At the ML-r2SCAN level, a (201)-oriented surface of monoclinic Y₅Au₂ intermetallic [C2/c] shows a work function Φ of 3.1 eV.

At the ML-HSE06 level, orthorhombic lithium lanthanum cobalt fluoride (Li₂LaCoF₈) [Cmmm] shows a predicted E_g of 4.0 eV.